Rough figures, taken from calculations and perturbed at random.

The entry for the Sn-doped a-Ti₀.₃₃Si₀.₆₇ contact on Si (sample 3, dopant on Si site 1 in the film, next to 4 Si) records the approximate r2SCAN (VASP, relaxed) electron SBH shift as about 0.09 eV.
Property: binding energy (Hf(Si)⁰ + Vac(N)⁺ -> (Hf(Si)-Vac(N))⁺, positive = bound); system: a pair made of a nitrogen vacancy defect and hafnium incorporated on the silicon sublattice (Vac(N)–Hf(Si)) in beta-trisilicon tetranitride (P6₃/m); approximate DFT-r2SCAN value: about 2.0 eV.
For interfacial Cu_i in Si₀.₅Ge₀.₅/Si(110) (1.19·10¹⁴ at./cm²) (remark: the alloy is an ordered stand-in), the approximate DFT-r2SCAN substitutional impurity energy on the germanium site in the bulk region of Si₀.₅Ge₀.₅, referenced to the principal interface site is about 0.21 eV.
For Cu₃Au(111)/monolayer WS₂ (remark: this method failed a lab check: a barrier's change between two contacts, against spectra), approximate r2SCAN+rVV10 with HSE06 band edges gives the Schottky barrier to the valence band as 1.6 eV.
The ΔEm for 3D migration obtained with approximate DFT-HSE06 for magnesium-vacancy-assisted migration of magnesium-site calcium in MgO (magnesium monoxide) (q = -2) is 2.3 eV.
In this work, the binding energy (neutral defects, positive = bound) for Cl on O's site next to Sc on Zr's site in monoclinic ZrO2 (P21/c) at the approximate DFT-HSE06 level is about 4.87 eV.
We consider the Σ9(114) Ir GB interstitially co-doped with P (position 1) and H (position 3), for which the approximate LDA (Quantum ESPRESSO, on a learned potential's structure, mesh ang: 32) average segregation energy per defect is -1.3 eV.
System: MgF₂(100) grown on Ca₄P₂O(001); functional: approximate r2SCAN+rVV10 with HSE06 band edges; ΔEv (MgF₂ relative to Ca₄P₂O): about -6.50 eV.
In this work, the ΔEv (SnS relative to Gd₂O₃) for SnS(100) grown on Gd₂O₃(110) (remark: 4f levels left out) at the approximate r2SCAN+rVV10 with HSE06 band edges level is about 2.2 eV.
The approximate DFT-HSE06 prediction for the migration energy (Em) parallel to [1 1 0] of sulfur hopping between interstitial positions in hexagonal BeO (beryllium monoxide) (P6₃mc, wurtzite, q = +2) is about 0.90 eV.
For reference, the approximate DFT-r2SCAN free energy of grain boundary segregation for a solid solution of vanadium in iridium at a temperature of 850 K is -0.20 eV.
In approximate DFT-HSE06, the metastable (5+/4+) transition level above the valence band associated with a pair made of nitrogen incorporated on the oxygen sublattice and aluminum incorporated on the titanium sublattice (N(O)–Al(Ti)) in anatase (titanium(IV) oxide) is about 1.0 eV.
With the approximate DFT-HSE06 functional, the binding energy (neutral defects, positive = bound) for a pair made of a substitutional sulfur impurity and a substitutional phosphorus impurity (S(Ge)–P(Ge)) in Ge (germanium) works out to about 0.7 eV.
For the (+/0) donor level above the valence band for F on S's site next to a vacancy of S in 2H-MoS2 (P63/mmc) (remark: F_S–v_S(+1) has its parts in two layers), the approximate DFT-r2SCAN value is about 0.06 eV.
The predicted Schottky barrier to the valence band for Ni3Ti on amorphous Al2O3 (remark: a learned potential made the glass; doubtful), using approximate r2SCAN with HSE06 band edges, is 3.54 eV.
With exchange and correlation described by approximate DFT-r2SCAN, the metastable (2+/+) double donor level above the valence band for C on Si's site next to interstitial O in beta-Si3N4 (P63/m) (remark: C_Si–O_i(+2) can rearrange into a lower defect; C_Si–O_i can rearrange into a lower defect; the host may rearrange around C_Si–O_i(+2)) is -0.5 eV.
The approximate r2SCAN with HSE06 band edges Schottky barrier to the conduction band for the Ge(110)/CoSi₂ interface is about 0.9 eV.
